Machine-learning estimates for materials that may not exist.

When GeO2-SrO-TiO2 glass (molar ratio 78:18:4) is calculated with ML-r²SCAN (remark: a learned potential made the glass), the estimated band gap including tail states is 3.49 eV. When Te76Ge24 glass is calculated with ML-r2SCAN+D3 (remark: a learned potential made the glass), the estimated Eg excluding tail states is 0.92 eV. We ran ML-r²SCAN on amorphous Si71La23Sr6 oxynitride with 24% N (remark: a learned potential made the glass) and found that its estimated band gap including tail states is 3.48 eV. When SiO2-TiO2 glass (molar ratio 61:39) is calculated with ML-r²SCAN (remark: a learned potential made the glass), the estimated band gap including tail states is 3.35 eV. When amorphous Y49Si48Al3 oxynitride with 28% N is calculated with ML-HSE (remark: a learned potential made the glass), the estimated band gap including tail states is 4.41 eV. When TiO2–Y2O3–SiO2 glass (54.3 mol% TiO2, 23.5 mol% Y2O3, 22.2 mol% SiO2) is calculated with ML-HSE (remark: a learned potential made the glass), the estimated band gap including tail states is 4.43 eV. When Se66Ge19Sb15 glass is calculated with ML-r2SCAN+D3 (remark: a learned potential made the glass), the estimated Eg excluding tail states is 1.70 eV. We ran ML-r²SCAN on Ge0.69Ta0.31O1.73N0.28 glass (remark: a learned potential made the glass) and found that its estimated band gap including tail states is 2.98 eV. We ran ML-r2SCAN+D3 on amorphous As18S4Te53Se25 (remark: a learned potential made the glass) and found that its estimated Eg excluding tail states is 1.07 eV. When Ge0.58Al0.42O0.91N0.58 glass is calculated with ML-HSE (remark: a learned potential made the glass), the estimated band gap including tail states is 3.65 eV. We ran ML-r²SCAN on Si0.67Al0.2Sc0.08Ti0.05O1.38N0.32 glass (remark: a learned potential made the glass) and found that its estimated band gap including tail states is 2.72 eV. We ran ML-r2SCAN+D3 on Se74Si18Sb8 glass (remark: a learned potential made the glass) and found that its estimated Eg excluding tail states is 1.77 eV. We ran ML-HSE on Al0.63Si0.37O1.44N0.16 glass (remark: a learned potential made the glass) and found that its estimated band gap including tail states is 4.74 eV. When SiO2-SrO glass (molar ratio 82:18) is calculated with ML-HSE (remark: a learned potential made the glass), the estimated band gap including tail states is 5.44 eV. We ran ML-HSE on amorphous Sr51Si39Sc10 oxide (remark: a learned potential made the glass) and found that its estimated band gap including tail states is 5.22 eV. We ran ML-HSE on SiO2–La2O3–Y2O3 glass (74.2 mol% SiO2, 13.2 mol% La2O3, 12.6 mol% Y2O3) (remark: a learned potential made the glass) and found that its estimated band gap including tail states is 5.80 eV. When S49Ge32Ga13Sb6 glass is calculated with ML-r2SCAN+D3 (remark: a learned potential made the glass), the estimated Eg excluding tail states is 1.64 eV. We ran ML-HSE on SrO–SiO2–TiO2 glass (65 mol% SrO, 21 mol% SiO2, 14 mol% TiO2) (remark: a learned potential made the glass) and found that its estimated band gap including tail states is 4.67 eV. When Se54S46 glass is calculated with ML-r2SCAN+D3 (remark: a learned potential made the glass), the estimated Eg excluding tail states is 1.97 eV. When Si0.63Al0.26Ti0.06Y0.05O1.66N0.12 glass is calculated with ML-r²SCAN (remark: a learned potential made the glass), the estimated band gap including tail states is 2.89 eV. We ran ML-r²SCAN on amorphous Al52Si48 oxynitride with 27% N (remark: a learned potential made the glass) and found that its estimated band gap including tail states is 3.54 eV. When amorphous As20Sb14Te66 is calculated with ML-HSE (remark: a learned potential made the glass), the estimated Eg excluding tail states is 1.20 eV. When Si0.77Y0.23O1.04N0.56 glass is calculated with ML-HSE (remark: a learned potential made the glass), the estimated band gap including tail states is 4.54 eV. When S87Sb8Ga5 glass is calculated with ML-HSE (remark: a learned potential made the glass), the estimated Eg excluding tail states is 2.42 eV.